ML-r2SCAN+rVV10 predicts that tetragonal AuInSe2 in I-42m, #121 has a hole effective mass of 0.8 mₑ.